According to ML-r2SCAN+rVV10 with HSE06 band edges, interstitial H in Be3Zn6GeP20 in Pna21 (remark: further charges may be stable) has a (+/0) thermodynamic transition level above the valence band edge of 1.0 eV.

At the ML-DD-RSH-CAM level, Br substituting for Se in GeAs6Se10 in P-1 (remark: further charges may be stable) shows a (+/0) thermodynamic transition level above the valence band edge of 1.1 eV.

According to ML-hybrid DFT (HSE06), Al substituting for Zn in silver zinc indium selenide (AgZnInSe3) in Cm (remark: further charges may be stable) has a (+/0) thermodynamic transition level above the valence band edge of 0.9 eV.

According to ML-hybrid DFT (HSE06), V on Si's site in BaSi2O2N2 in Pbcn (remark: further charges may be stable) has a (+/0) thermodynamic transition level above the valence band edge of 2.1 eV.

According to ML-DD-RSH-CAM, Te on Cl's site in AlICl6 in P21 (remark: further charges may be stable) has a (+/0) thermodynamic transition level above the valence band edge of 2.1 eV.

At the ML-hybrid DFT (HSE06) level, a N-site vacancy in Ca2InPN4 in Pmn2_1 (remark: further charges may be stable) shows a (+/0) thermodynamic transition level above the valence band edge of 1.8 eV.

At the ML-hybrid DFT (HSE06) level, Cl substituting for O in barium yttrium oxide (Ba3Y2O6) in I4/mmm (remark: further charges may be stable) shows a (+/0) thermodynamic transition level above the valence band edge of 3.5 eV.

At the ML-r2SCAN with HSE06 band edges level, Sb substituting for Sn in Ta-Fe-Pt-Sn compound Ta2FePtSn2 in I-42d (remark: further charges may be stable) shows a (+/0) thermodynamic transition level above the valence band edge of 1.4 eV.

At the ML-hybrid DFT (HSE06) level, a Sc-site vacancy in scandium indium sulfide (ScInS3) in Pnnm (remark: further charges may be stable) shows a (+/0) thermodynamic transition level above the valence band edge of 1.0 eV.

At the ML-r2SCAN with HSE06 band edges level, Si substituting for Ga in ScGaCSe in P2_1 (remark: further charges may be stable) shows a (+/0) thermodynamic transition level above the valence band edge of 1.8 eV.

At the ML-DD-RSH-CAM level, Au on Sb's site in YPdSb in F-43m (remark: further charges may be stable) shows a (+/0) thermodynamic transition level above the valence band edge of 0.0 eV.

At the ML-hybrid DFT (HSE06) level, Se on P's site in Ba2TiSiP4 in Fddd (remark: further charges may be stable) shows a (+/0) thermodynamic transition level above the valence band edge of 1.2 eV.

According to ML-hybrid DFT (HSE06), Sb substituting for Ge in ordered Sn0.875Ge0.125O2 in Immm (remark: further charges may be stable) has a (+/0) thermodynamic transition level above the valence band edge of 2.9 eV.

At the ML-hybrid DFT (HSE06) level, Sn substituting for In in ordered In1.5Al0.5O3 in R-3 (remark: further charges may be stable) shows a (+/0) thermodynamic transition level above the valence band edge of 3.3 eV.

At the ML-hybrid DFT (HSE06) level, Zn on Ga's site in ZnGa2O4 in Fd-3m (remark: further charges may be stable) shows a (+/0) thermodynamic transition level above the valence band edge of 0.4 eV.

According to ML-r2SCAN with HSE06 band edges, O vacancy in LuVO4 in I41/amd (remark: further charges may be stable) has a (+/0) thermodynamic transition level above the valence band edge of 3.6 eV.

At the ML-hybrid DFT (HSE06) level, H at an interstitial site in HgCdSeS in R3m (remark: further charges may be stable) shows a (+/0) thermodynamic transition level above the valence band edge of 0.7 eV.

At the ML-r2SCAN with HSE06 band edges level, Cu substituting for Sn in Cd2SnSiP4 in I-4 (remark: further charges may be stable) shows a (+/0) thermodynamic transition level above the valence band edge of 0.3 eV.

According to ML-r2SCAN with HSE06 band edges, Zr on Y's site in YF3 in P-3c1 (remark: further charges may be stable) has a (+/0) thermodynamic transition level above the valence band edge of 7.4 eV.

According to ML-r2SCAN with HSE06 band edges, Ge on the Rb site in Rb4GeO4 in P2_1/c (remark: further charges may be stable) has a (+/0) thermodynamic transition level above the valence band edge of 3.2 eV.

According to ML-hybrid DFT (HSE06), a vanadium-site vacancy in Ag3VSe3S in R3m (remark: further charges may be stable) has a (+/0) thermodynamic transition level above the valence band edge of 0.2 eV.

According to ML-r2SCAN with HSE06 band edges, interstitial H in Ba4Be4Si19 in P-43n (remark: further charges may be stable) has a (+/0) thermodynamic transition level above the valence band edge of 0.7 eV.

At the ML-r2SCAN+rVV10 with HSE06 band edges level, Se on the Zn site in beryllium zinc selenide (BeZnSe2) in Cm (remark: further charges may be stable) shows a (+/0) thermodynamic transition level above the valence band edge of 0.7 eV.

According to ML-hybrid DFT (HSE06), C substituting for Sb in Ba2SnSbP in P2_1/m (remark: further charges may be stable) has a (+/0) thermodynamic transition level above the valence band edge of 0.2 eV.